Al2AsP [Pmc2_1] / ML-HSE06 / estimated band gap 2.29 eV
Br2Np [P6_3/mmc], temperature: 300 / ML-r²SCAN+rVV10 / mean lattice thermal conductivity with one isotope of each element at 300 K by the Boltzmann equation in r2SCAN 3.5 W/(m K)